Estimates, from a fitted model

Table. ML-estimated highest phonon frequency ω_max [cm⁻¹].
potassium palladium oxide (KPdO4), 834
AsEu2I, 144
strontium vanadium cobalt oxide (Sr2VCoO6), 801
sodium nickel nitride (Na2NiN2), 953
Cs2NaNiC6N6, 2229
niobium telluride (Nb2Te3), 260
Ge0.8Zr0.2H2, 2086
C2Hf3Si, 647
barium magnesium hydride (Ba6Mg7H26), 1341
cesium platinum nitride (Cs2PtN2), 1073
AsCd2HO5, 2106
Ge2Ni3SSe, 338
MnC0.6SiN1.4, 1069
monoclinic nickel tungsten sulfide (NiWS4) [C2/m, #12], 459
Br3Nd3O18Sn3W4, 900
monoclinic Sr2Fe0.5Ni0.5TeS6 [C2/m, #12], 421